an ML model of a dielectric-dependent hybrid+SOC gives the Y0.5Bi0.5LuO3/Sr0.5Pb0.5HfO3 heterojunction on a (001) LaInO3 substrate (remark: this method failed a lab check) a hole barrier from the first layer into the second of 0.26 eV. ML-r2SCAN predicts that ZrTi2VN4 in P-3 has a phonon-limited resistivity at 300 K of 62 μΩ cm. ML-r2SCAN predicts that amorphous Sb23Ge20Se57 (remark: a learned potential made the glass) has a static dielectric constant of 19.3. ML-r2SCAN+D3 gives amorphous As15Si21S64 (remark: a learned potential made the glass) a formation energy of -0.42 eV/atom. ML-r2SCAN gives Re in the Pt matrix (T = 800 K) a free energy of segregation to grain boundaries of 0.00 eV. ML-HSE06 predicts that Mg_{Ga} in trigonal BaF6GaIn in P3m1, trigonal (remark: further charges may be stable) has a transition level above valence band (0/-1) of 1.06 eV. ML-r2SCAN with hybrid band edges predicts that a GaSb channel with an amorphous SrZrO3 dielectric (remark: a learned potential made the glass; this method failed a lab check) has an electron barrier of 2.08 eV. ML-r2SCAN+rVV10 predicts that hexagonal Cr2AlC (10-10) on tetragonal AgInS2 (110) (remark: this method failed a lab check) has a work of separation of 1.14 J/m². ML-r2SCAN predicts that Ti4SiC2As in P-6m2 has an estimated band gap of 0.00 eV. ML-r2SCAN+rVV10 predicts that Ta2NbN4 in I4/mmm has an estimated band gap of 0.00 eV. ML-r2SCAN predicts that CdZn2F6 in Pnma has an estimated band gap of 3.85 eV. ML-r2SCAN+rVV10 gives a (112)-oriented surface of tetragonal BaGeSe2Zn in I-4m2, tetragonal a work function of 3.68 eV. ML-r2SCAN gives LiMgCuSi2GeS7 in R3 a shear modulus of 19.4 GPa. ML-r2SCAN gives monoclinic Ca4Fe3MnO12 in P21/c, monoclinic an energy of formation of -2.36 eV/atom. ML-HSE06 gives amorphous Sb37Ta33Al30 oxynitride with 25% N (remark: a learned potential made the glass) an estimated gap with tail states of 3.25 eV. ML-r2SCAN+rVV10 predicts that the Sn (100)/WO3 (−101) interface (remark: this method failed a lab check) has a work of separation of 0.49 J/m². ML-r2SCAN predicts that a (001)-oriented surface of orthorhombic Ga3MgSn in Pmmn, orthorhombic has a work function of 4.15 eV. ML-r2SCAN gives La4Zn2Ga5Cu in P222 an energy of formation of -0.60 eV/atom. ML-r2SCAN predicts that the (001) surface of Sr4InBi in Pmmn has a work function of 2.51 eV. ML-r2SCAN gives triclinic GeNbO5Ta4 in P1, triclinic an energy of formation of -2.03 eV/atom. an ML model of a dielectric-dependent hybrid+SOC gives the YGa0.25Lu0.75O3/LaAl0.75Lu0.25O3 heterojunction on a (001) SrSnO3 substrate (remark: this method failed a lab check) a hole barrier from the first layer into the second of 0.13 eV. ML-r2SCAN gives a film of Mo3Lu on amorphous HfSiO4 (remark: a learned potential made the glass; this method failed a lab check) an effective work function of 3.82 eV. ML-r2SCAN+U and HSE06 predicts that trigonal FeGaNiO5Zn in P3m1, trigonal has an electronic permittivity of 4.33. ML-r2SCAN predicts that a-Al34Ni41Si25 (remark: a learned potential made the glass) has a density of 5.29 g/cm³. an ML model of a learned potential predicts that amorphous Mg92Ti8 oxynitride with 12% N has a density of 3.00 g/cm³. ML-r2SCAN+rVV10 predicts that the Al (001)/polar orthorhombic hafnia-type ZrO2 (100) interface (remark: this method failed a lab check) has a work of separation of 1.27 J/m². ML-HSE06 gives tetragonal Ag2HgSiTe4 in I-4, tetragonal an estimated band gap of 1.09 eV. ML-HSE06 predicts that triclinic Be3I12KNa3Tl2 in P-1, triclinic has an estimated band gap of 4.23 eV. ML-r2SCAN+rVV10 predicts that cubic BeSe (110) on monoclinic ScAl3N4 (010) [wurtzite (11-20)] (remark: this method failed a lab check) has a work of separation of 1.09 J/m². ML-HSE06 predicts that Cs4Te4SO in Cc has an electronic permittivity of 4.75. ML-HSE06 gives tetragonal AlO8TaZr2 in I-42m, tetragonal an estimated band gap of 4.97 eV. ML-r2SCAN+rVV10 predicts that sulvanite-type Cu3TaTe4 (100) on zinc-blende AlSb (110) (remark: this method failed a lab check) has a work of separation of 0.49 J/m².